Estimated by a model fitted to DFT

Calculations on the rhombohedral Pt3Te4(0001)/B35 CoSn(0001) interface with ML-predicted r2SCAN+rVV10 yield a work of separation of 1.52 J/m².
With ML-predicted r2SCAN+rVV10, we obtain for the cubic NaBr(100)/tetragonal TeO2(101) interface a work of separation of 0.36 J/m².